crystal	symmetry	system	theory	remark	result
amorphous Sr0.9Sn0.1O0.67N0.29 on GaN	-	-	ML-r2SCAN with hybrid band edges	a learned potential made the glass; this method failed a lab check	electron tunneling barrier 0.05 eV
Bi<sub>2</sub>(SeO<sub>3</sub>)<sub>2</sub>(SeO<sub>4</sub>)	C2/c	nitrogen atom occupying an oxygen lattice site (N<sub>O</sub>)	ML-r2SCAN with HSE06 band edges	further charges may be stable	(0/+) CTL above the VBM 1.36 eV
KSb<sub>0.75</sub>Nb<sub>0.25</sub>O<sub>3</sub>/PbHfO<sub>3</sub>, coherently strained to (001)-oriented SrTiO<sub>3</sub>	-	-	an ML model of a dielectric-dependent hybrid + SOC	this method failed a lab check	valence band step from the second layer to the first layer -1.51 eV
BaTeO2(SO4)	P21	-	ML-r2SCAN+rVV10	-	formation energy per atom -1.96 eV atom⁻¹
Li<sub>3</sub>Be<sub>3</sub>As<sub>2</sub>P	Cmcm	-	ML-DFT-r2SCAN	-	static ε<sub>r</sub> 15.7
Pt<sub>3</sub>Sb (platinum antimonide)	P6<sub>3</sub>/mmc	(0001) facet	ML-DFT-r2SCAN	-	E<sub>vac</sub> − E<sub>F</sub> 4.88 eV
Li<sub>8</sub>Hf<sub>2</sub>TiMn<sub>3</sub>Fe<sub>6</sub>	Cmm2	-	ML-DFT-r2SCAN	-	modulus of elasticity in shear 32.2 GPa
Ru2TiAl	Fm-3m	Al and Ti on each other's sites, charge: 0	ML-DFT-r2SCAN	-	formation energy of a close antisite pair 0.30 eV
cadmium diphosphide	P2<sub>1</sub>/c	Cd and P on each other's sites, charge: 0	ML-DFT-r2SCAN	-	formation energy of a close antisite pair 2.44 eV
ThMo<sub>6</sub>S<sub>8</sub> (thorium molybdenum sulfide)	Pmmn	-	ML-r2SCAN+rVV10	-	mean κ<sub>lat</sub> at room temperature with no phonon–isotope scattering (r2SCAN phonon BTE) 3.7 W/mK
Ca<sub>2</sub>HfSnN<sub>4</sub> (calcium hafnium tin nitride)	P2/m	at 300 K	ML-DFT-r2SCAN	-	κ<sub>lat</sub> without phonon-isotope scattering 8.8 W/mK
cubic CaO (100) covered by orthorhombic CaNb<sub>2</sub>O<sub>6</sub> (010)	-	-	ML-r2SCAN+rVV10 with HSE06 band edges	-	valence band step from the substrate to the film -1.29 eV
LaYO3	Pm-3m	-	ML-PBE0	-	formation energy per atom -3.35 eV atom⁻¹
Sb<sub>2</sub>TeSe<sub>2</sub>	R-3m	(01-12) facet, from the bulk band edges	ML-DFT-HSE06	-	valence band maximum below the vacuum level 4.95 eV
melt-quenched amorphous 82HfO<sub>2</sub>·10ZrO<sub>2</sub>·8GeO<sub>2</sub>	-	-	ML-r2SCAN+rVV10	a learned potential made the glass	energy of formation -3.57 eV atom⁻¹
Sc<sub>3</sub>Si<sub>3</sub>TaN<sub>8</sub>	R-3m	-	ML-DFT-r2SCAN	-	plasma frequency 3.62 eV